Estimates from a network trained on simulations (not simulated directly)

We ran ML-r²SCAN+rVV10 on BSe (#164) (temperature: 300) and found that its lattice contribution to the thermal conductivity at 300 K (directional average, single isotope per element, r2SCAN + BTE) is 120 W/m·K.
We ran ML-r2SCAN on Ge7Si9 (Pm) (at 300 K) and found that its isotopically pure lattice thermal conductivity is 41 W/m·K.